According to ML-r2SCAN+U, TmPd3Mn4O12 [Im-3, No. 204] (remark: 4f moments left out) has a spin polarisation of the current of 100 %.
According to ML-r²SCAN, La7ZnNiSnPd2 [P-62m, No. 189] has a spin polarisation of the current of -1 %.
At the ML-r²SCAN level, In2Cu7NiPd26 [Cmme, No. 67] shows a spin polarisation of the current of 21 %.
According to ML-r²SCAN, GaMn2Ru [Fm-3m, No. 225] has a spin polarisation of the current of 17 %.
According to ML-r²SCAN, Ni2Cu [P2/m] has a spin polarisation of the current of 48 %.
According to ML-r²SCAN, dinickel germanide [P-62m, No. 189] has a spin polarisation of the current of 27 %.
According to ML-r²SCAN, Zr4Al5VMo [P4/mcc, No. 124] has a spin polarisation of the current of -4 %.
At the ML-r2SCAN+rVV10 level, LiTaMn4S10 [P6_3/m, No. 176] shows a spin polarisation of the current of 98 %.
At the ML-r²SCAN level, Nb2Ni2Zn [P4/mbm, No. 127] shows a spin polarisation of the current of 3 %.
According to ML-r²SCAN, Ra2MgReO6 [Fm-3m, No. 225] has a spin polarisation of the current of 100 %.
According to ML-r²SCAN, NiLi3 [Pm-3m, No. 221] has a spin polarisation of the current of 15 %.
According to ML-r²SCAN, CaBaNi10 [Pmmm] has a spin polarisation of the current of 24 %.
According to ML-r²SCAN, LuAlV8Ga2 [P1] has a spin polarisation of the current of 1 %.
At the ML-r²SCAN level, La8IrPd2 [C2/m, No. 12] shows a spin polarisation of the current of 4 %.
According to ML-r²SCAN, Co5NbS8 [F-43m] has a spin polarisation of the current of 91 %.
According to ML-r²SCAN, Pd4SrNi15 [P4/mmm, No. 123] has a spin polarisation of the current of 52 %.
According to ML-r²SCAN, WMnCu6 [P4/mmm, No. 123] has a spin polarisation of the current of 1 %.
At the ML-r²SCAN level, Ni2Sn [I4/mmm, No. 139] shows a spin polarisation of the current of 28 %.
At the ML-r²SCAN level, MoMnP [Pnma, No. 62] shows a spin polarisation of the current of -7 %.
At the ML-r²SCAN level, MgFe16CuNi2Te20 [P2_1/c, No. 14] shows a spin polarisation of the current of 41 %.
At the ML-r²SCAN level, Sc2Cu2Ni2PdRh [C2, No. 5] shows a spin polarisation of the current of 5 %.
According to ML-r2SCAN+U, NiScIrO6 [P-31c, No. 163] has a spin polarisation of the current of 61 %.
At the ML-r²SCAN level, V2Al3Rh3 [Pmmm, No. 47] shows a spin polarisation of the current of -14 %.
At the ML-r²SCAN level, Ca8Cu2Ge [Immm, No. 71] shows a spin polarisation of the current of -4 %.
At the ML-r²SCAN level, Nb2Ni3AlAs4 [P-4m2, No. 115] shows a spin polarisation of the current of 0 %.
At the ML-r²SCAN level, TiPdCuSi [Immm, No. 71] shows a spin polarisation of the current of -7 %.
At the ML-r²SCAN level, Mg6NiGa2 [P-62m, No. 189] shows a spin polarisation of the current of 20 %.
According to ML-r²SCAN, Pt3Co3S8 [R-3m, No. 166] has a spin polarisation of the current of 28 %.
At the ML-r²SCAN level, VY5In2 [Cmcm] shows a spin polarisation of the current of -3 %.
According to ML-r2SCAN+rVV10, PdIrSe4 [P2/m, No. 10] has a spin polarisation of the current of 17 %.
According to ML-r²SCAN, V6OAs [Pm-3] has a spin polarisation of the current of -9 %.
According to ML-r²SCAN, Hf2VIr [P4/mmm, No. 123] has a spin polarisation of the current of -15 %.